Neural-network predictions for materials that may not exist (not first-principles results)

Task: estimate the ML-r2SCAN with hybrid band edges result for amorphous Y0.6Al0.4O1.09N0.27 on InP (remark: a learned potential made the glass; this method failed a lab check).
Answer: conduction band offset (Y0.6Al0.4O1.09N0.27 minus InP) 2.3 eV

Task: estimate the ML-r2SCAN with hybrid band edges result for the interface between Ta0.9Pr0.1O2.4 and GaN (remark: a learned potential made the glass; this method failed a lab check; 4f levels left out).
Answer: conduction band offset (Ta0.9Pr0.1O2.4 minus GaN) 1.4 eV

Q: What does ML-r2SCAN with hybrid band edges give for the interface between Zn0.8Ge0.2O0.87N0.22 and GaN (remark: a learned potential made the glass; this method failed a lab check)?
A: The conduction band offset (Zn0.8Ge0.2O0.87N0.22 minus GaN) is -0.3 eV.

Task: estimate the ML-r2SCAN with hybrid band edges result for the interface between Al0.6Y0.4O0.91N0.39 and Si (remark: a learned potential made the glass; this method failed a lab check).
Answer: conduction band offset (Al0.6Y0.4O0.91N0.39 minus Si) 1.4 eV